# Learned estimates of DFT results for known or invented materials (not simulated directly)

When the (2 0 -1) surface plane of ordered Sn0.5Si0.5O2 (space group P21) is calculated with ML-r²SCAN+U, the surface formation energy is 1.1 J m-2. We ran ML-r²SCAN with HSE06's shift on amorphous Mo90Mg10 oxynitride with 50% N (remark: a learned potential made the glass; this method failed a lab check) and found that its predicted E_g (Tauc) is 2.9 eV. When zirconium sesquioxide (Zr2O3) (space group Pnma) is calculated with ML-r²SCAN, quasi-harmonic to first order, the mean linear thermal expansion coefficient at 300 K from r2SCAN is 7 10⁻⁶/K. When Al1 Cu1 N2 Y1 (space group P2/c) is calculated with ML-r2SCAN, the predicted band gap is 0.0 eV.